Calculated results with some random noise added

Within approximate HSE06, migration of interstitial Ni in YOF (R-3m) (rhombohedral, charge +2, unpaired electrons: 2) (remark: In r2SCAN the search met a form with two or more host atoms on other elements' sites, 2.5 eV under the path's top) is found to have a long-range migration barrier (within the (0 0 1) plane) of 3.14 eV.